Na3AgCd2Cr2O in Immm, (015)-oriented surface; ML-r²SCAN; work function 3.0 eV